Properties predicted by machine learning for possibly hypothetical materials

## Ag1 Cu1 Mn6 P2 (space group Amm2)
ML-r²SCAN results
estimated energy band gap: 0.00 eV